# Predictions of a model fitted to DFT for known or invented materials

When calcium tetraborate [C2/c] is calculated with ML-r2SCAN, the conduction-band effective mass is 1.23 m0.
When In₄Te₇SeS₂ [P6₃/mmc] is calculated with ML-r2SCAN+rVV10, the conduction-band effective mass is 0.29 m0.
We ran ML-r2SCAN on GaAm3O6 [Cmc21] and found that its conduction-band effective mass is 15.8 m0.
We ran ML-r2SCAN+rVV10, without spin-orbit coupling, over all directions on Cs₇(CN)Cl₆ [P1] and found that its conduction-band effective mass is 1.65 m0.
We ran ML-r2SCAN on sodium tetratitanate [C2/m] and found that its conduction-band effective mass is 4.3 m0.
We ran ML-r2SCAN+rVV10 on KIn₂VSe₄ [I4̄2m] and found that its conduction-band effective mass is 2.19 m0.
We ran ML-HSE06 with spin-orbit coupling where it matters, over all directions on ScCrCO [P3̄m1] and found that its conduction-band effective mass is 1.01 m0.
When Ba₂GdOsO₆ [Pm] is calculated with ML-r2SCAN, the conduction-band effective mass is 0.90 m0.